RbBaNbO4 in P4/nmm by ML-DFT-r2SCAN -> ε(0) 35.1